Machine-learning estimates, not calculations

1. hexagonal Ti3Se4(10-10) deposited on tetragonal Ba2HfS4(001): estimated r2SCAN+rVV10 (remark: this method failed a lab check: work of separation) work of separation 1.08 J/m²
2. cubic NbO(110) deposited on orthorhombic FeAl3Si2(001): estimated r2SCAN+rVV10 work of separation 2.4 J/m²
3. hexagonal TaSi2(0001) deposited on C40 TaGe2(0001): estimated r2SCAN+rVV10 work of separation 4.66 J/m²
4. cubic ZrRu(110) deposited on tetragonal AlGaAs2(100) [zincblende (110)]: estimated r2SCAN+rVV10 (remark: this method failed a lab check: work of separation) work of separation 2.73 J/m²
5. P4/mbm YB4(100) on R-3m BaSiF6(10-10): estimated r2SCAN+rVV10 (remark: this method failed a lab check: work of separation) work of separation 0.63 J/m²
6. hexagonal Ti(0001) deposited on B2 HoMg(100): estimated r2SCAN+rVV10 work of separation 2.81 J/m²
7. Pm-3m CsCl(100) on Fm-3m LiCl(100): estimated r2SCAN+rVV10 work of separation 0.16 J/m²
8. Os(0001)/wurtzite-structured AlN(11−20): estimated r2SCAN+rVV10 (remark: this method failed its lab check) work of separation 2.27 J/m²
9. cubic LuPd(100) deposited on tetragonal NbAs(101): estimated r2SCAN+rVV10 work of separation 3.37 J/m²
10. cubic HoTe(100) deposited on cubic ZnS(110): estimated r2SCAN+rVV10 (remark: this method failed a lab check: work of separation) work of separation 0.63 J/m²
11. β-Ta2N(10-10) deposited on hexagonal Nb3Te4(10-10): estimated r2SCAN+rVV10 work of separation 2.83 J/m²
12. Fd-3m YIr2(100) on Im-3m Mo(100): estimated r2SCAN+rVV10 work of separation 4.55 J/m²